Machine-learning estimates, not calculations

* cubic ZrO2(111) grown on LaOS(201): ML-predicted r2SCAN+rVV10 work of separation per unit area 0.97 J/m2
* La(111) deposited on B2O3(01−11): ML-predicted r2SCAN+rVV10 (remark: this method failed a lab check: a work of adhesion's change between two substrates) interface separation energy 0.84 J/m2
* Tl(0001) on B-ended ReB2(0001) (rhenium diboride structure): ML-predicted r2SCAN+rVV10 (remark: this method has passed no lab check, and failed one on pairs that react) interface separation energy 1.01 J/m2
* LiBr(110) grown on Dy2O3(110): ML-predicted r2SCAN+rVV10 work of separation per unit area 0.98 J/m2
* VB2(10-11) grown on BiOBr(001): ML-predicted r2SCAN+rVV10 (remark: this method failed a lab check: work of separation) work of separation per unit area 0.37 J/m2
* ScAl3(110) grown on BiFeO3(11-20): ML-predicted r2SCAN+rVV10 (remark: this method failed a lab check: work of separation) work of separation per unit area 3.25 J/m2
* Sn(110) grown on SiSe2(110): ML-predicted r2SCAN+rVV10 (remark: this method failed a lab check: work of separation) work of separation per unit area 0.24 J/m2
* Pm-3m TaIr3(100) on P63/mmc AuSn(0001): ML-predicted r2SCAN+rVV10 work of separation per unit area 3.61 J/m2
* Pm-3m ScPd3(111) on R-3m Sb2Te3(0001): ML-predicted r2SCAN+rVV10 (remark: this method failed a lab check: work of separation) work of separation per unit area 1.46 J/m2
* TiN(100) grown on RuP2(010): ML-predicted r2SCAN+rVV10 (remark: this method failed a lab check: work of separation) work of separation per unit area 1.64 J/m2
* R-3m Pt3Te4(0001) on P-6m2 WC(10-10): ML-predicted r2SCAN+rVV10 work of separation per unit area 1.02 J/m2
* MgAg(110) grown on Mg2V2O7(010): ML-predicted r2SCAN+rVV10 (remark: this method failed a lab check: work of separation) work of separation per unit area 1.04 J/m2
* K(110) grown on NiSi3P4(102): ML-predicted r2SCAN+rVV10 (remark: this method failed a lab check: work of separation) work of separation per unit area 1.2 J/m2
* TiIr3(110) grown on Nb3B2(110): ML-predicted r2SCAN+rVV10 work of separation per unit area 5.36 J/m2
* P4/mmm NbRu(111) on Fm-3m PbS(100): ML-predicted r2SCAN+rVV10 (remark: this method failed a lab check: work of separation) work of separation per unit area 2.37 J/m2
* NdAlO3(10-14) grown on LiB3O5(100): ML-predicted r2SCAN+rVV10 work of separation per unit area 1.92 J/m2